compound; symmetry; theory; V/N [Å3/atom]
Ag2TaO3; P31m, No. 157; ML-DFT-r2SCAN; 14.1